formula, symmetry, system, method, remark, result
rhombohedral LaInO3, R-3c, -, ML-r2SCAN, -, average linear thermal expansivity at T = 300 K 8.1 ppm/K
monoclinic RbSb4, P2_1/c, "rubidium hopping between interstitial positions, ion charge: 2, path: the easiest", ML-HSE06 on a learned potential's paths, -, diffusion barrier 0.25 eV
orthorhombic LaTbGa2O6, Pmc2_1, at 300 kelvin, ML-r2SCAN, -, κ_lat without phonon-isotope scattering 5.1 W m-1 K-1
monoclinic Cs4Mg2Ti3CdS17, C2/c, -, ML-r²SCAN+rVV10, -, electron effective mass m* 4.3 m_0
hexagonal Mg(0001) contact to tetragonal TeO2(100), -, -, ML-r²SCAN+rVV10 with HSE06 band edges, this method failed a lab check, n-type barrier height 1.23 eV
orthorhombic BaSi6N8(010) slab, Imm2, from the bulk band edges, ML-HSE06, -, E_vac − E_VBM 6.46 eV
monoclinic CuGeO3, C2/m, -, "ML-HSE06, on the structure from r²SCAN+U", -, optical permittivity ε_opt 3.61
TaIr3/CdS(10-10) stack, -, -, ML-r2SCAN, -, specific interfacial energy 1.55 J/m^2
Ca5Ga6O14, Cm, -, "ML-HSE06 with spin-orbit coupling where it matters, averaged at 300 K, over all directions", -, HSE06 mean hole effective mass mh* 6.9 m_0
ML MoSSe (Se side down) on a TaN(110) electrode, -, -, ML-r²SCAN+rVV10 with HSE06 band edges, this method failed a lab check, n-type barrier height 0.61 eV
"amorphous MgO–Ga2O3–TiO2 (54.5 mol% MgO, 21.2 mol% Ga2O3, 24.2 mol% TiO2)", -, -, ML-r²SCAN+rVV10, a learned potential made the glass, formation energy -2.69 eV per atom
monoclinic Rb2HfO2F4, C2/m, -, ML-r²SCAN+rVV10 and HSE06, -, static εr 6.52
hexagonal Ta3AlC2(0001) contact to hexagonal MoTe2(0001), -, -, ML-r²SCAN+rVV10 with HSE06 band edges, this method failed a lab check, n-type barrier height 0.37 eV
"crystalline V3WN4 gate on a-Al2O3, with 4.5 O/nm² at the interface", -, -, ML-r2SCAN, a learned potential made the glass; this method failed a lab check, "Φm,eff 5.46 eV"
crystalline W3TaN4 on amorphous Al2O3 with 4.5 O/nm² between them, -, -, ML-r2SCAN, a learned potential made the glass; this method failed a lab check, "Φm,eff 5.00 eV"
SrCa7Ti8Se24, P212121, -, ML-HSE06, -, estimated Eg 1.14 eV